Surrogate-model predictions

{"compound": "Hf0.5Zr0.5O2 in hafnia's polar orthorhombic form, with Hf and Zr in alternate (001) planes", "system": "boron atom occupying a hafnium site next to gallium at a hafnium site", "method": "ML-estimated HSE06", "fixed-charge binding energy (q = 0) [eV]": 1.13}